According to ML-r²SCAN, LaCa4Sr3 [R-3] has a wavelength (dip in reflectance) of 493 nm.

According to ML-r²SCAN, Ca3Mg2Ge2 [C2/m] has a wavelength (dip in reflectance) of 541 nm.

At the ML-r²SCAN+rVV10 level, CrFTe [P4/nmm] shows a wavelength (dip in reflectance) of 496 nm.

According to ML-r²SCAN, Ca4Al18Ir10RhW5 [P4/mmm] has a wavelength (dip in reflectance) of 514 nm.